formula & space group & functional & width of the hyperbolic region [eV] \\
\hline
rhombohedral Zr$_{2}$Ir$_{3}$Mn & R-3m, No. 166 & ML-r2SCAN & 0.000 \\
monoclinic Ba$_{3}$Be$_{2}$N$_{2}$ & P2$_{1}$/m, No. 11 & ML-r²SCAN+rVV10 & 0.007 \\
BaMg2CoRu & R3m & ML-r2SCAN & 0.000 \\
tetragonal SiGaIn$_{4}$ & P4/mmm, No. 123 & ML-r2SCAN & 0.000 \\
orthorhombic Y$_{2}$Rh$_{2}$Ni & Immm, No. 71 & ML-r2SCAN & 0.000 \\
CaLaGa2Si2 & P4mm & ML-r2SCAN & 0.000 \\
tetragonal Sc$_{14}$HfIn & P4/mmm, No. 123 & ML-r2SCAN & 0.000 \\
PtRuBi6 & R-3 & ML-r²SCAN+rVV10 & 0.000 \\
Zr2Pd2Ga3 & C2/m & ML-r2SCAN & 0.000 \\
trigonal MgZrAu$_{2}$Al$_{2}$ & P-3m1, No. 164 & ML-r2SCAN & 0.000 \\
orthorhombic Ba$_{2}$CaMg$_{2}$Al$_{12}$Rh$_{3}$ & Amm2, No. 38 & ML-r2SCAN & 0.000 \\
tetragonal BaRh$_{2}$In$_{2}$ & I4/mmm, No. 139 & ML-r2SCAN & 0.000 \\